Machine-learned estimates follow: all values approximate what the named method would give, and none is a calculation or measurement. Some random noise has been added.

At the ML-estimated HSE level, the pairing energy (> 0 is attractive) for neutral defects for B on In's site next to interstitial Ta in CuAu-I ordered InGaAs2 (P-4m2, an ordered alloy) is 0.9 eV.
In the case of the Al₃Sc(111)/Ta₂C(0001) (anti-CdI2 structure) interface with 2.8 atoms of C per square nanometre (remark: this method has passed no lab check, and failed one on pairs that react), the impurity-modified work of separation from ML-estimated r²SCAN+rVV10 is about 3.95 J m-2.
This section concerns P on Ge's site next to interstitial Ti in diamond-cubic Ge (Fd-3m), whose binding energy (positive if they attract) (between neutral defects) in ML-estimated HSE is about 0.5 eV.
The short answer is that the ML-estimated HSE binding energy Eb (neutral pair from neutral constituents, positive means attraction) for a complex of a copper substitutional on cerium and an iron interstitial in fluorite ceria is about 5.1 eV.
The binding energy (positive if they attract) (between neutral defects) for the (Ru_Al + Zr_i) complex in wurtzite aluminium nitride, according to ML-estimated HSE, is 4.1 eV.
The ML-estimated r²SCAN+rVV10 result for the work of adhesion (energy per area to part the interface into relaxed surfaces, leaving the impurity where the energy is lower) of the Pd(111)/MoC(10-10) (tungsten carbide structure) stack with S at an areal density of 13.4 nm^-2 between the layers (remark: this method has passed no lab check, and failed one on pairs that react) is about 2.1 J m-2.
Checked the ML-estimated r²SCAN bulk-to-interface segregation energy for Re on Si(111) with an extra C atom between lattice sites at the interface (remark: an idealized interface) and got -2.2 eV.
For a vacancy of Si next to Y on Si's site in 3C-SiC (F-43m), we find the ML-estimated HSE binding energy of the complex for neutral defects (energy released on pairing) to be 3.06 eV.
[ML-estimated HSE] The association energy for neutral defects (energy cost of separating the pair) for a defect pair of Hf at an interstitial site and a vacancy in diamond-cubic Ge is 2.8 eV.
The ML-estimated r²SCAN+rVV10 value of the relaxed work of separation (cost per unit area of detaching the film, with the impurity on the more favourable face) for W(110) deposited over H at 12.9 atoms per nm² on Ta-terminated TaN(10-12) (tungsten carbide structure) (remark: this method has passed no lab check, and failed one on pairs that react) is 2.8 J m-2.
The ML-estimated HSE data give the complex binding energy (energy cost of separating the pair) for neutral defects for tellurium incorporated on the oxygen sublattice adjacent to the oxygen self-interstitial in rock-salt MgO as 0.1 eV.
For the segregation energy per atom (most stable interface position minus a position inside the semiconductor) for Bi occupying one Si site at the junction of YIn (relaxed from COD 1539397) and Si(111) (remark: an idealized interface), the ML-estimated r²SCAN value is -1.65 eV.
The neutral-interstitial binding energy for a vacancy whose nearest neighbours include one P in diamond-cubic Ge (Fd-3m) with one Na atom in an interstitial position attached, according to ML-estimated HSE, is 1.39 eV.
According to ML-estimated HSE, the total complex binding energy (summed formation energies of the neutral constituents minus that of the neutral cluster) for a vacant site bordered by three Be and one Se in substitutional positions in Si-I equals about 7.27 eV.
We consider a layer of Nb(110) on a substrate of LaOCl(001) (matlockite structure) with 8.9 N atoms per square nanometre sandwiched between them (remark: not checked against measurements), for which the ML-estimated r²SCAN work of adhesion (energy per area to part the interface into relaxed surfaces, leaving the impurity where the energy is lower) is about 0.2 J m-2.
